At the ML-HSE06 level, the monoclinic Sn2Ca3As4(010) surface [P2_1/c] (from the bulk band edges) shows an ionization potential of 4.49 eV.